Estimates, from a fitted model

Columns: ML-estimated static dielectric constant ε(0); ML-estimated band gap [eV]; ML-estimated thermal expansion coefficient [10⁻⁶/K]
V2GeO4 19.0 0.90 9.8
Ba2NbInLa0.0324Sm0.0036O6.05 30.3 3.66 8.2
Ba₁.₉₇Ca₀.₀₃YNbCe₀.₀₁₆O₆.₀₃₂ 43.3 3.80 7.6
ClF (chlorine monofluoride) 3.65 3.67 43.4
Fe₂Ce₂O₇ [Fd-3m] 27.4 1.85 9.0
BaY2Se4 13.6 2.29 12.5
CuTl₂Sr₂O₆ 17.6 1.64 11.1
Al₃NdZn₄O₁₀ 9.9 4.23 5.7
Ti0.25Zr0.25Hf0.05Ru0.2Pb0.25O2 54 1.53 6.4
Rb4CoO3 8.9 1.66 25.4
MgCu₂Si₂O₇ 6.9 3.17 6.7
FP₂ 8.2 2.30 22.5
BeGaRuO₅H 10.1 2.06 8.9
Si₀.₉₆Ge₀.₀₄ 11.7 1.07 2.9
Ba2TmNbO6 36.9 3.79 7.7
Sr₂Mg₀.₉₆Zn₀.₀₄WO₆ 19.0 3.63 10.0
Ti₅As₄H₂O₂₁ 15.6 3.39 7.8
Bi₄Nb₃Eu₃Sr₆O₂₄ 43.2 2.90 9.6
ReI₅BrO₅ 8.7 1.26 27.4
PClO 5.6 4.92 29.0
NiSr₂Si₂O₇ [P-42₁m] 8.3 5.02 10.4
TmYO3 16.5 5.88 8.5
EuSnGe₃O₉ 8.8 3.51 2.4
BaNb1.7Ta0.3Bi2O9 194 3.40 8.9